Machine-learning estimates, not calculations

crystal; space group; system; functional; remark; result
bixbyite In2O3; -; Ti interstitial with charge +2; surrogate HSE06; -; activation energy for migration 1.52 eV
beta-Ga2O3; C2/m; H_i defect with B on the Ga sublattice as its nearest neighbour; estimated HSE06; -; binding energy (Fermi level at the conduction band's bottom) 0.57 eV
HfO2; Pca21; Li_i interstitial beside iodine replacing an oxygen atom; ML-HSE06; shallow levels aren't counted; ε(+6/+4) referenced to the valence band edge 0.3 eV
diamond cubic Si; Fd-3m; interstitial Na next to interstitial vanadium (V, which isn't a vacancy); surrogate HSE06; -; E_bind (Na_i⁺¹ + vanadium_i⁰ ⇌ (Na_i-vanadium_i)⁺¹, isolated defects minus complex) 0.34 eV
HfZrO4; Pc; Li_Zr substitutional defect in the first coordination shell of the Y_Hf substitutional defect, an ordered alloy; ML-HSE06; -; binding energy (positive if they attract) (Li_Zr(+1) + Y_Hf(0) → Li_Zr–Y_Hf(+1)) 1.17 eV
wurtzite GaN; P63mc; nearest-neighbour configuration of Mn occupying one Ga site and Hf on the Ga sublattice; ML-HSE06; shallow levels aren't counted; +1/0 level, VBM-referenced 1.2 eV
zinc-blende GaAs; F-43m; nearest-neighbour pair of the As-on-Ga substitution and an interstitial Li atom; ML-HSE06; shallow levels aren't counted; transition level above valence band (+3/+2) 0.08 eV
4H-SiC; -; Be on Si's site next to interstitial Fe; ML-predicted HSE06; -; binding energy of the pair in charge state -1 2.04 eV
bulk hexagonal BN; -; C_N-Cl_i complex; surrogate HSE06; -; fixed-charge binding energy for C_N(-1) + Cl_i(+1) → C_N–Cl_i(0) 2.88 eV
m-ZrO2; -; 1NN complex of In at a site normally held by Zr with W substituting for Zr; estimated HSE06; shallow levels aren't counted; transition level above valence band (0/-1) 3.74 eV
diamond; -; vacancy on the C sublattice and substitutional F on the C site side by side; ML-HSE06; shallow levels aren't counted; -1/-2 thermodynamic level (from VBM) 5.03 eV
α-Al2O3; -; Te_O substitutional defect immediately neighbouring substitutional B on the Al site; ML-estimated HSE06; shallow levels aren't counted; ε(+3/+2) − E_V 0.93 eV